YIr$_2$ (111) (Fd$\bar{3}$m)/ZnSiN$_2$ (010) (Pna2$_1$) interface by ML-r²SCAN+rVV10 with HSE06 band edges (remark: this method failed a lab check) → Φ$_{Bn}$ 2.43 eV
Zr$_9$Zn$_3$Co$_4$Rh$_2$ (P$\bar{3}$) by ML-r²SCAN → plasma frequency ω$_p$ 1.96 eV
Y4Cu2O9 (P1) by ML-PBEsol+U → high-frequency dielectric constant 7.27
Th2ScP2ON (R3m) by ML-r²SCAN → predicted bandgap 0.79 eV